Estimates for ideal, clean interfaces

| Crystal | Method | Remark | Work of separation [J/m²] |
|---|---|---|---|
| hexagonal AuSn(0001) deposited on orthorhombic GeS(100) | ML-estimated r2SCAN+rVV10 | this method failed a lab check: work of separation | 0.87 |